Estimates from a network trained on simulations for possibly hypothetical materials

cubic MgRh2Zn (Fm-3m)
functional: ML-r2SCAN
intraband plasma frequency: 7.21 eV

hexagonal Fe3La2Mo (P63/mmc)
functional: ML-r2SCAN
intraband plasma frequency: 2.29 eV

cubic GdN4Zr3 (Pm-3m)
functional: ML-r2SCAN
Drude plasma frequency calculated with r2SCAN: 6.88 eV

tetragonal CaCu8Pt4 (I4/mmm)
functional: ML-r2SCAN
intraband plasma frequency: 4.93 eV

hexagonal BaCr2S (P-6m2)
functional: ML-r2SCAN
intraband plasma frequency: 2.02 eV

tetragonal CuNb3Pd2 (P4/mmm)
functional: ML-r2SCAN
intraband plasma frequency: 5.86 eV

orthorhombic CuEuSc2 (Cmcm)
functional: ML-r2SCAN
intraband plasma frequency: 2.06 eV

LaNi6In5 (Pm-3)
functional: ML-r2SCAN
intraband plasma frequency: 3.16 eV